Machine-learning estimates, not calculations

- Al2O3 (space group C2/m), P migration by the interstitial mechanism, θ-phase, charge +3: ML-estimated r2SCAN migration barrier 1.84 eV